{"formula": "SNi6Bi", "sg": "#123", "xc": "ML-r2SCAN", "estimated band gap [eV]": 0.00}